Estimates for ideal, clean interfaces

crystal  theory  remark  W_sep [J m⁻²]
Mo₂N (001) [I4₁/amd]/BaHCl (101) [P4/nmm] stack  ML-predicted r2SCAN+rVV10  this method failed a lab check: work of separation  1.15
LiCoO₂ (0001) [R3̄m]/BaBr₂ (100) [Pnma] stack  ML-predicted r2SCAN+rVV10  -  0.4
Cu₂CdSnTe₄ (001) [I4̄2m]/ZnFe₂O₄ (100) [Fd3̄m] stack  ML-predicted r2SCAN+rVV10  -  1.02
Im-3m Na(110) on P42/mnm TiO2(110)  ML-predicted r2SCAN+rVV10  this method failed a lab check: work of separation  1.47
TiAl (001) [P4/mmm]/Ir₃Si (101) [I4/mcm] stack  ML-predicted r2SCAN+rVV10  -  6.04
Pb (111) [Fm3̄m]/CdSe (110) [F4̄3m] stack  ML-predicted r2SCAN+rVV10  this method failed a lab check: work of separation  0.5
PdCu₃ (100) [Pm3̄m]/C (111) [Fd3̄m] stack  ML-predicted r2SCAN+rVV10  this method failed a lab check: work of separation  3.85
Nb₆C₅ (021) [C2/m]/NbSe₂ (0001) [P6₃/mmc] stack  ML-predicted r2SCAN+rVV10  -  1.61
Pnma PtSi(011) on P63/mmc InGaO3(0001)  ML-predicted r2SCAN+rVV10  this method failed a lab check: work of separation  2.86
AlInP₂ (100) [P4̄m2] [zincblende (110)]/Mg₂Si (110) [Fm3̄m] stack  ML-predicted r2SCAN+rVV10  -  1.13
AlB₂ (0001) [P6/mmm]/Rb₂S (110) [Fm3̄m] stack  ML-predicted r2SCAN+rVV10  this method failed a lab check: work of separation  0.93
BaTe₃ (001) [P4̄2₁m]/SrSnO₃ (010) [Pnma] stack  ML-predicted r2SCAN+rVV10  -  0.41
HfO₂ (101) [P4₂/nmc]/La₂O₂Se (0001) [P3̄m1] stack  ML-predicted r2SCAN+rVV10  -  1.64
Al (111) [Fm3̄m]/YSe (100) [Fm3̄m] stack  ML-predicted r2SCAN+rVV10  -  1.17
PtTe (0001) [R3̄m]/TlInSe₂ (100) [I4/mcm] stack  ML-predicted r2SCAN+rVV10  this method failed a lab check: work of separation  0.34
Cu₂SnS₃ (010) [Cc]/Cu₃VSe₄ (110) [P4̄3m] stack  ML-predicted r2SCAN+rVV10  -  0.87
As (0001) [R3̄m]/LuNbO₄ (110) [C2/c] stack  ML-predicted r2SCAN+rVV10  this method failed a lab check: work of separation  0.46
SrHg (111) [Pm3̄m]/Pd₃Sn (111) [Pm3̄m] stack  ML-predicted r2SCAN+rVV10  -  2.11
Fm-3m Pd(110) on Pm-3m TaIr3(111)  ML-predicted r2SCAN+rVV10  -  4.19
ZrGe (010) [Pnma]/TbTe (100) [Fm3̄m] stack  ML-predicted r2SCAN+rVV10  -  1.33
NdCd (110) [Pm3̄m]/BaAg₅ (112̄1) [P6/mmm] stack  ML-predicted r2SCAN+rVV10  -  1.73
Nb₂C (011̄1)/Ta (110) interface  ML-predicted r2SCAN+rVV10  this method has passed no lab check, and failed one on pairs that react  4.43
ScB₁₂ (100) [Fm3̄m]/CaSb₂O₆ (101̄2) [P3̄1m] stack  ML-predicted r2SCAN+rVV10  this method failed a lab check: work of separation  2.83
Ag (111) [Fm3̄m]/Li (100) [Im3̄m] stack  ML-predicted r2SCAN+rVV10  -  1.55
CoB (210) [Pnma]/TbZn (100) [Pm3̄m] stack  ML-predicted r2SCAN+rVV10  -  3.55
Ti₃O (101̄0) [P3̄1c]/Nb₅Se₄ (100) [I4/m] stack  ML-predicted r2SCAN+rVV10  -  2.06
Ru₅Si₃ (010) [Pbam]/CuGaS₂ (101) [I4̄2d] stack  ML-predicted r2SCAN+rVV10  this method failed a lab check: work of separation  1.96
Ho (0001) [P6₃/mmc]/TaN (101̄0) [P6̄m2] stack  ML-predicted r2SCAN+rVV10  -  3.36
GeSe (001) [Pnma]/AlAs (100) [F4̄3m] stack  ML-predicted r2SCAN+rVV10  -  0.96
Al-terminated Nb₂AlC (0001)/TiN (001) interface  ML-predicted r2SCAN+rVV10  this method has passed no lab check, and failed one on pairs that react  1.69
PtSn (101̄0) [P6₃/mmc]/Pt₂Si (101) [I4/mmm] stack  ML-predicted r2SCAN+rVV10  -  1.84
WTe₂ (001) [Pmn2₁]/Pt₂Si₃ (0001) [P6₃/mmc] stack  ML-predicted r2SCAN+rVV10  -  0.8